{"formula": "H₅Cl₉F₆", "sg": "Pnma", "case": "(001) facet", "xc": "ML-r²SCAN+rVV10", "γ_surf [J m⁻²]": 0.1}
{"formula": "TbMg(100)/Si₃Ge(112) [diamond structure (110)] interface", "xc": "ML-r²SCAN+rVV10 with HSE06 band edges", "remark": "this method failed a lab check; 4f levels left out", "electron Schottky barrier [eV]": 0.4}
{"formula": "amorphous Ge12Se43Te45", "xc": "ML-r²SCAN with HSE06's shift", "remark": "a learned potential made the glass; this method failed a lab check", "estimated Tauc band gap [eV]": 0.9}
{"formula": "a-(SiO₂)₀.₆₅(CaO)₀.₃₅", "xc": "ML-r2SCAN meta-GGA", "remark": "a learned potential made the glass", "estimated bandgap energy with band tails included [eV]": 4.4}
{"formula": "Sc3TiAl3Co5", "sg": "P-62c", "xc": "ML-r2SCAN meta-GGA", "estimated band-gap energy [eV]": 0.0}
{"formula": "TaRh₂Pt₆ intermetallic", "sg": "P4₂/mnm", "xc": "ML-r2SCAN meta-GGA", "enthalpy of formation [eV/atom]": -0.4}
{"formula": "aluminum", "sg": "P6₃/mmc", "case": "dilute Nb dopant", "xc": "ML-r2SCAN meta-GGA", "solution energy referenced to the solute's elemental chemical potential [eV]": -1.0}
{"formula": "Ag₄MnMo₂Te₈O₂₄", "sg": "P1", "xc": "ML-r²SCAN+U", "electron band mass [mₑ]": 8}
{"formula": "P41212 Ti5Si4(001) on Pnma SrSnO3(001), fit 2", "xc": "ML-r²SCAN+rVV10 with HSE06 band edges", "remark": "this method failed a lab check", "electron Schottky barrier [eV]": -0.1}
{"formula": "Ac₄N₃ (actinium nitride)", "sg": "C2/m", "case": "(001) facet", "xc": "ML-r²SCAN+rVV10", "vacuum work function [eV]": 2.8}
{"formula": "GaPSb (Sb content 81.25%)/AlSb interface, strained to CdSe₀.₅₆₂₅Te₀.₄₃₇₅ (110)", "xc": "ML-HSE06 + SOC", "remark": "this method failed a lab check", "ΔEv (GaP₀.₁₈₇₅Sb₀.₈₁₂₅ relative to AlSb) [eV]": 0.4}
{"formula": "Bi₆Sb₄Te₃Se₂O₂₅", "sg": "P2₁/c", "case": "(021) facet, from the bulk band edges", "xc": "ML-r²SCAN+U", "VBM depth below vacuum [eV]": 5.9}